Estimated by a model fitted to DFT

At the ML-predicted r²SCAN+rVV10 level, Cu(001)/B-terminated aluminium diboride-structured ScB2(11−21) (remark: this method has passed no lab check, and failed one on pairs that react) shows a reversible work per unit area to separate the interface into two free surfaces of 3.44 J/m². At the ML-predicted r²SCAN+rVV10 level, Pm-3m ErMg(100) covered by Fm-3m Rh(111) shows a work per unit area to separate the interface into two free surfaces of 4.37 J/m². At the ML-predicted r²SCAN+rVV10 level, F-43m ScAuSn(110) covered by Fd-3m TiW(100) [bcc (100)] (remark: this method failed a lab check: work of separation) shows a work per unit area to separate the interface into two free surfaces of 2.96 J/m². According to ML-predicted r²SCAN+rVV10, Pnma Ni2Si(100) covered by Pm-3m Ni3Ge(110) has a work per unit area to separate the interface into two free surfaces of 4.87 J/m². At the ML-predicted r²SCAN+rVV10 level, P63/mmc Co(10-10) on I41md NbP(001) shows a work per unit area to separate the interface into two free surfaces of 4.29 J/m². According to ML-predicted r²SCAN+rVV10, Fm-3m ErAs(100) on R-3m AgScO2(0001) (remark: this method failed a lab check: work of separation) has a work per unit area to separate the interface into two free surfaces of 1.67 J/m². At the ML-predicted r²SCAN+rVV10 level, Pnma SrZnO2(001) covered by Imm2 Cu2SnTe3(010) (remark: this method failed a lab check: work of separation) shows a work per unit area to separate the interface into two free surfaces of 0.99 J/m². At the ML-predicted r²SCAN+rVV10 level, Pm-3m TiRu(110) covered by Pnnm NiSb2(010) shows a work per unit area to separate the interface into two free surfaces of 2.59 J/m². At the ML-predicted r²SCAN+rVV10 level, I4/mmm RbAgO(110) covered by I4/mmm Pa(110) (remark: this method failed a lab check: work of separation) shows a work per unit area to separate the interface into two free surfaces of 3.6 J/m². According to ML-predicted r²SCAN+rVV10, P63/mmc MoSe2(0001) covered by Pm-3m PrB6(111) (remark: this method failed a lab check: work of separation) has a work per unit area to separate the interface into two free surfaces of 0.44 J/m². According to ML-predicted r²SCAN+rVV10, P-3m1 Ba5Nb4O15(0001) covered by P-3m1 TiTe2(0001) (remark: this method failed a lab check: work of separation) has a work per unit area to separate the interface into two free surfaces of 0.34 J/m². At the ML-predicted r²SCAN+rVV10 level, R-3m Bi(01-12) covered by P63/mmc Mg(0001) shows a work per unit area to separate the interface into two free surfaces of 1.1 J/m². According to ML-predicted r²SCAN+rVV10, Pm-3m TmMg(110) covered by P4/mmm FeNi(001) has a work per unit area to separate the interface into two free surfaces of 3.1 J/m². At the ML-predicted r²SCAN+rVV10 level, Im-3m V(110) covered by Fm-3m YP(100) shows a work per unit area to separate the interface into two free surfaces of 2.64 J/m². At the ML-predicted r²SCAN+rVV10 level, K(110) on Sr-ended SrHfO3(101) (orthorhombic perovskite structure) (remark: this method failed a lab check: a work of adhesion's change between two substrates) shows a reversible work per unit area to separate the interface into two free surfaces of 0.33 J/m². At the ML-predicted r²SCAN+rVV10 level, P6/mmm AlB2(0001) covered by P-62m TaN(10-10) shows a work per unit area to separate the interface into two free surfaces of 4.39 J/m².